Rough figures, taken from calculations and perturbed at random

approximate HSE06 run on monoclinic HfO2, V_O defect and the Ca_Hf substitutional defect side by side (remark: the host may rearrange around Ca_Hf–v_O(+2); a lower state of Ca_Hf–v_O(+2) may be missing) finished: +2/0 level relative to the VBM = 1.24 eV